A fitted model's guesses:

- NbRh on CdZnTe2(001): ML-r2SCAN areal energy density of the interface 0.81 J/m^2